## Pb3CdHf2Li6 [Pmmn]
ML-r²SCAN results
formation energy: -0.3 eV/atom

## (0001)-oriented Ir2Zr3N2 surface [R-3m]
ML-r²SCAN results
surface energy σ: 1.2 J/m^2